# Approximate values from a learned model for real and hypothetical materials

SrRhAs in I4/mmm, tetragonal; ML-PBEsol; shear modulus: 34.4 GPa
Cr3Ni3Pd in C2/m, monoclinic; ML-r2SCAN; shear modulus: 78 GPa